Machine-learning estimates, not calculations

Compound & Theory & Remark & Work of separation [J/m²] \\
\hline
Fm-3m ScS(100) on Pm-3m TlBr(110) & ML-predicted r2SCAN+rVV10 & this method failed a lab check: work of separation & 0.5 \\
Si$_3$Ge(110) [diamond structure (100)]/CuBSe$_2$(101) & ML-predicted r2SCAN+rVV10 & - & 1.6 \\
lutetium monosulfide (100)/zirconium dihydride (112) & ML-predicted r2SCAN+rVV10 & - & 1.4 \\
LaRu$_2$(111)/gadolinium orthogallate (110) & ML-predicted r2SCAN+rVV10 & this method failed a lab check: work of separation & 2.5 \\